formula	space group	method	estimated band gap E_g [eV]
InGaTeO6	P42nm	ML-r2SCAN+rVV10	1.6